{"compound": "ClI2Rb3", "space_group": "P-3m1, no. 164", "method": "ML-HSE06 hybrid DFT", "predicted band gap [eV]": 4.91}
{"compound": "CsGaSe3", "space_group": "P2_1/c, no. 14", "method": "ML-HSE06 with spin-orbit coupling", "predicted band gap [eV]": 2.66}
{"compound": "Ga6Sb29Zr", "space_group": "P3m1, no. 156", "method": "ML-HSE06 hybrid DFT", "predicted band gap [eV]": 0.00}
{"compound": "F6MgZr", "space_group": "R-3, no. 148", "method": "ML-HSE06 hybrid DFT", "predicted band gap [eV]": 9.22}
{"compound": "La3Se2", "space_group": "Pnma, no. 62", "method": "ML-HSE06 hybrid DFT", "predicted band gap [eV]": 0.00}
{"compound": "Al2HfMo2", "space_group": "P4/mbm, no. 127", "method": "ML-HSE06 hybrid DFT", "predicted band gap [eV]": 0.00}
{"compound": "BaO6SbTa", "space_group": "P-31c, no. 163", "method": "ML-HSE06 hybrid DFT", "predicted band gap [eV]": 4.64}
{"compound": "Al2Te", "space_group": "P1, no. 1", "method": "ML-HSE06 hybrid DFT", "predicted band gap [eV]": 0.00}